{"formula": "Pnma SrRuO3(010)/P-43m Cu3NbSe4(100) contact", "xc": "ML-r2SCAN+rVV10 with HSE06 band edges", "remark": "this method failed a lab check", "n-type Schottky barrier [eV]": 0.6}
{"formula": "Tl3As2I6F3", "sg": "#164", "xc": "ML-r2SCAN+rVV10", "CBM effective mass [m₀]": 0.3}
{"formula": "hafnium zinc germanide (Hf2ZnGe3)", "sg": "#194", "case": "(11-22) surface", "xc": "ML-DFT-r2SCAN", "E_vac − EF [eV]": 4.3}
{"formula": "NaF(001) with a Ca(001) overlayer", "xc": "ML-r2SCAN+rVV10", "remark": "this method failed a lab check", "work of separation [J m-2]": 0.3}
{"formula": "Si(110)–Lu5Si3 interface, with interfacial Pt", "xc": "ML-r2SCAN with HSE06 band edges", "remark": "this method failed a lab check", "n-type Schottky barrier [eV]": 0.4}
{"formula": "Ba4SnP4", "sg": "P-43n", "case": "temperature: 300", "xc": "ML-r2SCAN+rVV10", "direction-averaged phonon thermal conductivity of the isotopically pure crystal at 300 K from the Boltzmann transport equation with r2SCAN [W/(m·K)]": 1.8}
{"formula": "C11H11N3", "sg": "C2", "xc": "ML-r2SCANh", "ε∞": 2.9}
{"formula": "melt-quenched amorphous P0.45Mg0.31Si0.24O1.915", "xc": "ML-r2SCAN with HSE06's shift", "remark": "a learned potential made the glass; this method failed a lab check", "predicted optical band gap (Tauc) [eV]": 7.1}
{"formula": "Ag-Zn-Al compound AgZn14Al", "sg": "#38", "xc": "ML-DFT-r2SCAN", "intraband plasma frequency [eV]": 7.6}
{"formula": "zinc cobalt oxide (ZnCoO2)", "sg": "#160", "xc": "an ML model of an optimally tuned hybrid", "predicted electronic band gap [eV]": 2.1}
{"formula": "lanthanum platinum germanide (La2PtGe3)", "sg": "#69", "case": "(010) surface", "xc": "ML-RPBE", "RPBE ΔE_ads(*H) [eV]": -0.4}
{"formula": "β-Al1.25Ga0.75O3/β-In0.25Ga1.75O3 heterojunction, strained to β-Ga2O3 (−201)", "xc": "an ML model of a dielectric-dependent hybrid with spin–orbit coupling", "remark": "this method failed a lab check", "CBO (β-In0.25Ga1.75O3 − β-Al1.25Ga0.75O3) [eV]": -1.1}